Surrogate-model predictions

compound  theory  remark  result
film of tetragonal zirconia(100) on rhombohedral Bi2Te2Se(0001)  ML-predicted r²SCAN+rVV10  -  separation work 0.46 J m⁻²
P-3m1 CaMg2Bi2(0001) on Fm-3m ScN(100)  ML-predicted r²SCAN+rVV10  -  separation work 0.85 J m⁻²
Bi(0001) on MgF2(110) (rutile structure)  ML-predicted r²SCAN+rVV10  this method failed a lab check: a work of adhesion's change between two substrates  ideal work of separation (W_sep) 0.25 J m⁻²
Fm-3m LaTe(100) on F-43m BAs(100)  ML-predicted r²SCAN+rVV10  this method failed a lab check: work of separation  separation work 1.67 J m⁻²
film of fcc gold(110) on hexagonal magnesium telluride (11-20)  ML-predicted r²SCAN+rVV10  this method failed a lab check: work of separation  separation work 1.07 J m⁻²
film of tetragonal molybdenum dioxide (100) on tetragonal magnesium fluoride (110)  ML-predicted r²SCAN+rVV10  this method failed a lab check: work of separation  separation work 1.05 J m⁻²
film of α-Li3N(11-20) on tetragonal thulium oxyiodide (001)  ML-predicted r²SCAN+rVV10  -  separation work 0.63 J m⁻²
film of cubic LaPb3(110) on cubic silicon(110)  ML-predicted r²SCAN+rVV10  this method failed a lab check: work of separation  separation work 1.85 J m⁻²
film of cubic barium sulfide (100) on orthorhombic magnesium tetraboride (101)  ML-predicted r²SCAN+rVV10  -  separation work 1.41 J m⁻²
film of tetragonal Ba2ZrO4(110) on trigonal SrMg2N2(10-11)  ML-predicted r²SCAN+rVV10  -  separation work 1.23 J m⁻²
film of hexagonal hafnium diboride (10-11) on cubic dititanium carbide (110)  ML-predicted r²SCAN+rVV10  -  separation work 4.45 J m⁻²
film of β-Ta2N(10-10) on C15 YPt2(110)  ML-predicted r²SCAN+rVV10  -  separation work 3.51 J m⁻²
film of orthorhombic Sr2Sn(100) on hafnium oxide (010) (Pbca)  ML-predicted r²SCAN+rVV10  -  separation work 1.28 J m⁻²
Pnma CaTiO3(001) on Pbcn Rh2O3(001)  ML-predicted r²SCAN+rVV10  -  separation work 2.73 J m⁻²
P63/mmc Ti3AlC2(0001) on P6/mmm YbSi2(11-20)  ML-predicted r²SCAN+rVV10  -  separation work 3.15 J m⁻²
film of rhombohedral bismuth ferrite (11-20) on orthorhombic strontium hafnate (001)  ML-predicted r²SCAN+rVV10  -  separation work 2.69 J m⁻²